Estimates for ideal, clean interfaces

the Ce (001)–TiB (101) interface was studied in surrogate r²SCAN+rVV10 (remark: this method has passed no lab check, and failed one on pairs that react), where its work of separation equals 3.4 J m⁻².

Within surrogate r²SCAN+rVV10, Fd-3m YNi2(110) on P42/n Nb3Si(110) is found to have a work of separation of 4.3 J m⁻².